Estimates, from a fitted model

Columns: ML-estimated thermal conductivity [W/(m K)]; ML-estimated formation enthalpy [eV/atom]
Cu0.003Ag0.007Bi2S3, 0.8 -0.30
Ag2MgGeS4, 0.66 -0.66
Ba2TbNbCe0.0176Mn0.0004O6.04, 2.5 -3.41
RbCaI3, 0.64 -1.82
TmNb4P12, 6.0 -0.74
La6Zr2S7O6, 2.2 -3.13
Au0.74In0.26, 58 -0.16
PdHf0.6Sn0.4Se4, 2.6 -0.66
WS2O7, 3.1 -1.53
K2Mo3W4S2O24, 1.8 -1.99
Li0.7Ag0.3InSe2, 1.6 -0.81
Be2CdOsO5, 5.2 -1.94
BiCl0.75F0.25O [P4/nmm], 1.0 -1.49
Cd5B3IO9, 2.0 -1.86
SrGa2SiS6, 1.0 -1.27
MoN2, 56 -0.25